# Predictions of a model fitted to DFT (not simulated directly)

crystal & space group & case & functional & result \\
\hline
ordered AlSb₀.₂As₀.₈(102) & I-4 & from the bulk band edges & ML-HSE06 hybrid DFT & ionization potential 5.66 eV \\
orthorhombic perovskite NdInO₃ & - & - & ML-r2SCAN meta-GGA & effective mass of electrons 0.40 m₀ \\
Tb4Y6SiTe16 & Cmcm & - & ML-HSE06, on the structure from r2SCAN+rVV10 & high-frequency dielectric constant (HSE06) 9.0 \\
Ba₃RuO₅ & Immm & - & ML-r2SCAN meta-GGA & formation energy from the elements -2.39 eV per atom \\